# Approximate values from a learned model for known or invented materials (not calculations)

Formula & Space group & System & Method & Result \\
\hline
tetragonal Ta$_{5}$Cr$_{5}$NiSnRh$_{12}$ & I4/mmm & - & ML-DFT-r2SCAN & plasma energy ħω_p 2.72 eV \\
Re6MnB3 & P63mc & (10-10) surface & ML-DFT-r2SCAN & surface formation energy 3.08 J/m2 \\
monoclinic LiZn$_{3}$Ga intermetallic & P2$_{1}$/m & - & ML-DFT-r2SCAN & shear modulus μ 30.3 GPa \\
DyIn4Ni2Pt18 & P2/m & - & ML-DFT-r2SCAN & ΔH$_{f}$ -0.45 eV atom⁻¹ \\